Properties predicted by machine learning for known or invented materials (not simulated directly)

compound; method; remark; mean coordination
glassy gallium-aluminum-selenium (22 at.% Ga, 7 at.% Al and 71 at.% Se); ML-r2SCAN+rVV10; a learned potential made the glass; 2.9